Machine-learning estimates, not calculations

BN [F-43m], Lu migration by the vacancy mechanism, zinc-blende, on B's site, paired with a vacancy of B, charge -3 | ML-estimated r²SCAN | migration barrier: 3.67 eV
zinc-blende ZnTe [F-43m], Br_i diffusion, 1- charge state | estimated HSE06 | migration barrier: 0.92 eV
cubic Y2O3, lanthanum–fluorine defect pair (La_Y–F_O) | ML-HSE06 | pair binding energy (positive if bound) for F_O^{•} + La_Y^{×} ⇌ (F_O–La_Y)^{•}: 0.07 eV
rutile SnO2 [P42/mnm], Li on Sn's site next to Re on Sn's site | ML-estimated HSE06 | pair binding energy (positive if bound) for Li_Sn′′′ + Re_Sn^{•••} ⇌ (Li_Sn–Re_Sn)^{×}: 4.04 eV
beta-Ga2O3 [C2/m], gallium–titanium defect pair (Ga_i–Ti_Ga) | ML-estimated HSE06 (remark: shallow levels aren't counted) | (+/3+) CTL above the VBM: 3.63 eV
orthorhombic Si2N2O [Cmc2_1], nickel–carbon defect pair (Ni_i–C_N) | ML-estimated HSE06 (remark: shallow levels aren't counted) | (+/2+) CTL above the VBM: 0.16 eV
rock-salt MgO, phosphorus–boron defect pair (P_O–B_Mg) | ML-HSE06 | pair binding energy (positive if bound) for B_Mg′ + P_O′ ⇌ (B_Mg–P_O)′′: 2.01 eV
zinc-blende GaSb [F-43m], C on Sb's site next to interstitial H | ML-HSE06 | pair binding energy (positive if bound) for C_Sb′ + H_i^{•} ⇌ (C_Sb–H_i)^{×}: 1.33 eV
3C-SiC [F-43m], diffusion of the Nb_Si-V_Si complex, 2- charge state | surrogate r²SCAN | migration barrier: 3.78 eV
hexagonal La2O3, yttrium–tantalum defect pair (Y_La–Ta_La) | ML-HSE06 | pair binding energy (positive if bound) for Ta_La′′ + Y_La^{×} ⇌ (Ta_La–Y_La)′′: 0.2 eV
polar orthorhombic HfO2 [Pca2_1], vacancy–boron defect pair (V_Hf–B_Hf) | ML-predicted HSE06 (remark: shallow levels aren't counted) | (3-/2-) CTL above the VBM: 1.91 eV
wurtzite GaN [P6_3mc], Cl_i diffusion, 3+ charge state | surrogate HSE06 | migration barrier: 1.58 eV
beta-Si3N4 [P6_3/m], beryllium–carbon defect pair (Be_i–C_Si) | surrogate HSE06 (remark: shallow levels aren't counted) | (0/+) CTL above the VBM: 2.41 eV
wurtzite AlN [P63mc], Cl on N's site next to Ta on Al's site | ML-estimated HSE06 | pair binding energy (positive if bound) for E_F at the VBM: -1.88 eV
2H-MoS2, lutetium–fluorine defect pair (Lu_Mo–F_S) | estimated HSE06 | pair binding energy (positive if bound) for E_F at the CBM: 0.82 eV
tetragonal ZrSiO4 [I4_1/amd], titanium–phosphorus defect pair (Ti_Si–P_O) | ML-estimated HSE06 (remark: shallow levels aren't counted) | (3+/5+) CTL above the VBM: 1.67 eV
monoclinic HfZrO4 [Pc], vacancy–scandium defect pair (V_Hf–Sc_Hf), an ordered alloy | ML-estimated HSE06 (remark: shallow levels aren't counted) | (5-/3-) CTL above the VBM: 2.15 eV
wurtzite ZnO [P63mc], B on Zn's site next to Sn on Zn's site | estimated HSE06 | pair binding energy (positive if bound) for E_F at the CBM: 0.43 eV
anatase TiO2 [I4_1/amd], nitrogen–calcium defect pair (N_O–Ca_Ti) | ML-predicted HSE06 (remark: shallow levels aren't counted) | (3-/0) CTL above the VBM: 2.45 eV
monoclinic InGaZnO4 [P2/m], lanthanum–hafnium defect pair (La_In–Hf_Zn), an ordered alloy | ML-estimated HSE06 | pair binding energy (positive if bound) for Hf_Zn^{••} + La_In^{×} ⇌ (Hf_Zn–La_In)^{••}: 0.14 eV
alpha-quartz GeO2, tantalum–sulfur defect pair (Ta_Ge–S_O) | surrogate HSE06 | pair binding energy (positive if bound) for S_O^{••} + Ta_Ge^{•} + h⁺ ⇌ (S_O–Ta_Ge)^{••••}: -0.9 eV
ordered zinc-blende SiGe [F-43m], Mg_i diffusion, neutral charge state | surrogate r²SCAN | migration barrier: 1.35 eV
HfSiO4 [I41/amd], Ta on Hf's site next to interstitial Ni | ML-HSE06 (remark: shallow levels aren't counted) | (2+/3+) CTL above the VBM: 1.93 eV
Cu2O [Pn-3m], F on O's site next to a vacancy of Cu | surrogate HSE06 (remark: shallow levels aren't counted) | acceptor ionization energy (-/0): 1.67 eV
alpha-quartz SiO2 [P3221], Y on Si's site next to interstitial Cu | ML-predicted HSE06 | pair binding energy (positive if bound) for neutral defects: 6.18 eV
cubic C [Fd-3m], gallium–arsenic defect pair (Ga_C–As_C) | estimated HSE06 | pair binding energy (positive if bound) for As_C^{•} + Ga_C^{•} ⇌ (As_C–Ga_C)^{••}: 0.09 eV
zinc-blende ZnS [F-43m], diffusion of the F_S-V_S complex, 1+ charge state | surrogate r²SCAN | migration barrier: 2.49 eV
bixbyite Sc2O3 [Ia-3], Ta_i diffusion, 2+ charge state | ML-r²SCAN | migration barrier: 2.32 eV
zinc-blende AlAs [F-43m], diffusion of the O_As-V_As complex, 2- charge state | ML-predicted r²SCAN | migration barrier: 2.71 eV
theta-Al2O3, fluorine–bromine defect pair (F_i–Br_O) | estimated HSE06 | pair binding energy (positive if bound) for Br_O^{••} + F_i^{•} ⇌ (Br_O–F_i)^{•••}: 0.74 eV
bixbyite In2O3 [Ia-3], C_i diffusion, 4+ charge state | ML-predicted HSE06 | migration barrier: 1.75 eV
zinc-blende InP [F-43m], titanium–magnesium defect pair (Ti_In–Mg_In) | surrogate HSE06 | pair binding energy (positive if bound) for Mg_In′ + Ti_In^{•} ⇌ (Mg_In–Ti_In)^{×}: 0.31 eV